Estimates, from a fitted model

# ML-estimated bandgap [electron volts]; ML-estimated linear thermal expansion coefficient [10⁻⁶/K]
Sr2Gd2O5: 5.20, 11
Ba0.6Sr0.4Ga4Se7: 2.66, 11
AgIn3As2Se2: 0.50, 5.1
Bi2S0.75Te2.25: 0.25, 15
Ba0.25AsH12C3.75Br: 4.68, 30
H1.6F0.4: 11.57, 40
RbZr2PdF11: 3.38, 16
SrLa2Te5O14: 3.83, 15
Ag3P0.9Sb0.1S4: 2.30, 13
monoclinic CdTi2(AsO5)2 (P21/c, no. 14): 3.12, 6.9
Yb4Si2S3O6.8Sr0.2: 3.07, 10
Er3Mg0.45Hg0.05SiS7: 2.70, 10
Al2GaSe6Ag3: 2.31, 6.6
La8S15B2: 2.55, 12
cubic Gd0.9Ho0.1H3 (Fm-3m, no. 225): 2.48, 14
CaYRbSe3: 3.12, 17
Eu2HgS5: 1.62, 13
hexagonal CsMgCl1.5Br1.5 (P63/mmc, no. 194): 7.23, 35
Rb2I3SnCl3: 1.91, 40
Tl2SCl6: 2.61, 34
monoclinic AlCaPO5 (P21/c, no. 14): 7.74, 9
NdBO2.92F0.08: 5.98, 12
NaSrPS3.6Se0.4: 3.38, 20
Be3As1.7P0.3: 1.35, 10
orthorhombic CuSb0.2Bi0.8S2 (Pnma, no. 62): 0.99, 12
SmFeGeSeO7: 2.54, 9
AsBiSe3: 0.85, 17
InSb0.38As0.62: 0.13, 4.5
CaZnO2: 4.38, 13
V3IrO7: 1.09, 6.3
MgSb2S4: 1.68, 14
Cs0.5Rb0.5EuSiTe4: 1.20, 22